However they are worded, all statements below give machine-learned estimates of the named method's results, not calculations or measurements. Some random noise has been added.

The surrogate r2SCAN value of the energy of segregation (dopant at the optimal interface site minus dopant in the semiconductor) for interstitial palladium at the boundary between Ge(111) and a film of PtGa₂ (remark: an idealized interface) is -1.6 eV.
Surrogate r2SCAN interfacial segregation energy (energy at the preferred interface site, taking the semiconductor interior as zero) for zinc on the Si sublattice at the buried interface of LaGe-covered Si(001) (remark: an idealized interface): about -1.7 eV.
Evaluating the segregation energy (energy change on moving the dopant from inside the semiconductor to its most stable interface site) for sulfur on the Si sublattice located at the Si(001)/Zn (hcp) boundary (remark: an idealized interface) with surrogate r2SCAN gives -2.0 eV.
Within surrogate r2SCAN, the dopant segregation energy for tellurium on a host lattice site at an interface site in the a-SiO₁.₂₂N₀.₅₂/SiGe(001) stack (remark: an idealized interface; a learned potential made the glass) comes to about -1.9 eV.
The surrogate r2SCAN data give the dopant segregation energy for Rh₂Ge on SiGe(001) with the sulfur interstitial at the interface (remark: an idealized interface) as -2.9 eV.
